formula & space group & theory & permittivity at 633 nm (ε2) \\
\hline
orthorhombic Y$_6$InAs$_2$Te$_3$ & Pmmm, no. 47 & ML-r²SCAN+rVV10 & 7 \\
orthorhombic PrPdCuAl$_5$ & Imm2, no. 44 & ML-DFT (r2SCAN) & 30 \\
monoclinic LaRhCd$_3$ & P2$_1$/m, no. 11 & ML-DFT (r2SCAN) & 20 \\
hexagonal Nb$_3$Rh$_2$Cu$_3$ & P-62m, no. 189 & ML-DFT (r2SCAN) & 27 \\
rhombohedral BaInAg$_2$Ge & R-3m, no. 166 & ML-DFT (r2SCAN) & 15 \\
La2Pd4SnSb3 & P-1 & ML-DFT (r2SCAN) & 15 \\
monoclinic Nb$_2$Ni$_2$Ge$_3$ & C2/m, no. 12 & ML-DFT (r2SCAN) & 21 \\
cubic Cu$_7$Y & Fm-3m, no. 225 & ML-DFT (r2SCAN) & 13 \\
tetragonal Cu$_2$TiPt$_4$Ga$_3$ & P-4m2, no. 115 & ML-DFT (r2SCAN) & 24 \\
orthorhombic Y$_2$NiSi$_3$ & Pmm2, no. 25 & ML-DFT (r2SCAN) & 21 \\
tetragonal Zr$_5$Fe & P4/mmm, no. 123 & ML-DFT (r2SCAN) & 21 \\
tetragonal BaIrCuSi$_2$ & I-4m2, no. 119 & ML-DFT (r2SCAN) & 8 \\
tetragonal La$_{12}$Cu$_2$Te$_6$As$_3$P & P4/mmm, no. 123 & ML-r²SCAN+rVV10 & 4 \\
monoclinic Ca$_6$Gd$_4$Ni$_5$As$_{10}$ & C2/m, no. 12 & ML-DFT (r2SCAN) & 12 \\
Y4MgPt5 & P4/mmm & ML-DFT (r2SCAN) & 12 \\
tetragonal Ba$_2$Rh$_4$InSb$_3$ & P-4m2, no. 115 & ML-DFT (r2SCAN) & 13 \\
rhombohedral TaNi$_4$Be & R3m, no. 160 & ML-DFT (r2SCAN) & 23 \\
trigonal CaSc$_4$Se$_5$ & P3m1, no. 156 & ML-DFT (r2SCAN) & 3 \\
ScNiP & Pnma & ML-DFT (r2SCAN) & 21 \\
YAl7Zn5 & P-1 & ML-DFT (r2SCAN) & 34 \\
cubic BaSrC$_{12}$ & Fm-3m, no. 225 & ML-DFT (r2SCAN) & 2 \\
tetragonal Ag$_6$Bi$_2$Si & P4/nmm, no. 129 & ML-DFT (r2SCAN) & 22 \\
rhombohedral Ir$_4$Zn$_3$Si$_2$ & R-3m, no. 166 & ML-DFT (r2SCAN) & 17 \\
Sc2TaSi5Mo3 & I4/mmm & ML-DFT (r2SCAN) & 21 \\
tetragonal Ba$_4$BiSbN & I4mm, no. 107 & ML-r²SCAN+rVV10 & 3 \\
orthorhombic Sc$_4$NiGe$_8$ & Pmm2, no. 25 & ML-DFT (r2SCAN) & 22 \\
NiRh4Ir5 & P4/mmm & ML-DFT (r2SCAN) & 36 \\
FeIrPd2 & I4/mmm & ML-DFT (r2SCAN) & 34 \\
tetragonal La$_4$GdCuSn$_9$Ge$_2$ & I-4m2, no. 119 & ML-DFT (r2SCAN) & 22 \\
Ta4GeB3 & P63/mmc & ML-DFT (r2SCAN) & 20 \\
tetragonal RhIr$_4$Al$_5$ & P4/mmm, no. 123 & ML-DFT (r2SCAN) & 14 \\
Ca2MnCoGe2 & Cmc21 & ML-DFT (r2SCAN) & 17 \\